Task: estimate the ML-r2SCAN+rVV10 with HSE06 band edges result for Pm-3m NiAl(110) on Fd-3m La2Hf2O7(110) (remark: this method failed a lab check).
Answer: electron Schottky barrier 2.26 eV